Approximate values from a learned model (not simulated directly):

ML-r²SCAN predicts that Sr2LaMg (No. 99) has a ρ0λ product of 47.2 ×10⁻¹⁶ Ω m².
ML-r²SCAN+rVV10 gives AlGeBi (No. 6) a ρ0λ product of 37.4 ×10⁻¹⁶ Ω m².
ML-r²SCAN gives Zr5Sc5Cu3Ag2Ru2Rh3 (No. 5) a ρ0λ product of 21.2 ×10⁻¹⁶ Ω m².
ML-r²SCAN predicts that SrIn6Ag4Sn4Au16 (No. 10) has a ρ0λ product of 15.4 ×10⁻¹⁶ Ω m².
ML-r²SCAN gives Ca2PdZn4Ga3 (No. 115) a ρ0λ product of 13.4 ×10⁻¹⁶ Ω m².
ML-r²SCAN gives Sc2ZnAl5 (No. 55) a ρ0λ product of 15.9 ×10⁻¹⁶ Ω m².
ML-r²SCAN gives Hf8Zn8Cr3Bi (P-31m) a ρ0λ product of 36.5 ×10⁻¹⁶ Ω m².
ML-r²SCAN gives MoV7 (No. 225) a ρ0λ product of 5.86 ×10⁻¹⁶ Ω m².